ML-HSE06 hybrid DFT predicts that Cs9Ba2Lu4PaSb6O24 (P-1) (remark: without LO-TO splitting) has a highest zone-center phonon of 789 cm-1.
ML-r2SCAN+rVV10 with HSE06 band edges gives S-site Cl in WS₂ (tungsten disulphide) (P6₃/mmc, No. 194) (remark: further charges may be stable) a transition level above valence band (+1/0) of 1.10 eV.